All values below are estimates from a machine-learned model of what the named method would give, not calculations or measurements. Some random noise has been added.

If you need the binding energy (positive if they attract) (between neutral defects) for interstitial Li next to interstitial Ti in diamond-cubic Ge (Fd-3m), surrogate hybrid DFT (HSE06) gives 1.1 eV.
Our surrogate hybrid DFT (HSE06) estimate of the binding energy Eb (> 0 is attractive) for neutral defects for a Mo interstitial paired with a F interstitial (Mo_i–F_i) in germanium (Ge) is 1.37 eV.
The value we adopt for the surrogate hybrid DFT (HSE06) total binding energy (energy released on assembling the neutral cluster from isolated neutral defects) of a dopant-vacancy complex of composition NInV in diamond-cubic Ge (Fd-3m) is 2.50 eV.
For a pair made of interstitial vanadium and substitutional oxygen on the germanium site in zinc blende Si0.5Ge0.5 (#216, compositionally ordered alloy), the binding energy (positive if they attract) (between neutral defects) at the surrogate hybrid DFT (HSE06) level of theory is about 2.88 eV.
In the case of a complex of one vacancy and two Bi on adjoining lattice sites in diamond-cubic germanium after capturing interstitial gold, the attachment energy (one extra neutral interstitial joining a neutral cluster, positive if bound) from surrogate hybrid DFT (HSE06) is about 3.01 eV.
